Estimates from a network trained on simulations for possibly hypothetical materials.

Calculations on N20O7Zr24 (P-31m) with ML-r²SCAN yield a predicted band gap of 0.00 eV.